At the ML-r2SCAN+rVV10 with HSE06 band edges level, Ca2Nb2O7(110) covered by K(100) (remark: this method failed a lab check) shows an electron barrier height of 0.16 eV.